Predictions of a model fitted to DFT for possibly hypothetical materials (not calculations):

With ML-r²SCAN0, we obtain for BaZrF6 (P-1) a formation enthalpy of -3.9 eV/atom.
Calculations on HfZr6Sn4 (P312) with ML-DFT (r2SCAN) yield a formation enthalpy of -0.6 eV/atom.
With ML-r²SCAN+rVV10, we obtain for Zn₃(SH)₄S (C2) a formation enthalpy of -0.6 eV/atom.
With ML-r²SCAN+rVV10, we obtain for SiO₂-GeO₂-CaO glass (molar ratio 86:10:4) (remark: a learned potential made the glass) a Young's modulus E of 65 GPa.
Calculations on cesium magnesium bromide (Cs₃MgBr₅) (Pnma) with ML-r²SCAN+U+rVV10 yield a formation enthalpy of -1.9 eV/atom.
Calculations on the (210) surface of Ti11Nb2SiN14 (P2/c) with ML-DFT (r2SCAN) yield a H₂O adsorption energy (r2SCAN) of -0.8 eV.
Calculations on MgInGaSe4 (I-4) with ML-hybrid DFT (HSE06) yield an estimated VBM–CBM gap of 2.6 eV.
With ML-r²SCAN+rVV10, we obtain for the (201) facet of ruthenium iridium tantalum selenide (RuIrTaSe₆) (Pnma) an ionisation energy of 5.2 eV.
With ML-DFT (r2SCAN), we obtain for lanthanum aluminum germanide (La₆Al₂Ge) (P6̄2m) a shear modulus G of 19 GPa.
With ML-DFT (r2SCAN), we obtain for C8H12N2O3 (P21) an average linear thermal expansivity at T = 300 K of 23 ppm/K.
Calculations on monolayer PtTe2 on RhTe2 with ML-r²SCAN+rVV10 yield a work per unit area to rigidly separate the interface of 0.5 J m⁻².
With ML-hybrid DFT (HSE06), we obtain for Sr3SiSe6O11 (Cc) an estimated VBM–CBM gap of 3.3 eV.
Calculations on the (10-14) surface of MgPdO3 (R-3) with ML-DFT (r2SCAN) yield a surface energy of 1.6 J m⁻².
Calculations on C₁₈H₁₄O₂S₂ (P1̄) with ML-r²SCAN+rVV10 yield a hole effective mass of 5 mₑ.
Calculations on BaNiAs₂O₇ (P1̄) with ML-DFT (r2SCAN) (remark: without LO-TO splitting) yield an ω_max(Γ) of 909 1/cm.
With ML-r²SCAN with HSE06 band edges, we obtain for the Mg_In defect in silver indium oxide (R3̄m) (remark: further charges may be stable) a (0/−) thermodynamic transition level above the valence band edge of 0.2 eV.